Calculated results with some random noise added

Calculations on the F-on-O substitution with a single H interstitial as its nearest neighbour in monoclinic HfO2 with approximate HSE06 yield a binding energy (positive if they attract) (F_O(-1) + H_i(-1) → F_O–H_i(-2)) of 0.05 eV.